Values estimated by a neural network for real and hypothetical materials (not first-principles results).

| compound | symmetry | case | functional | E_surf [J/m²] |
|---|---|---|---|---|
| Cu8AlSi2 | Immm, no. 71 | (001)-oriented surface | ML-r²SCAN | 1.3 |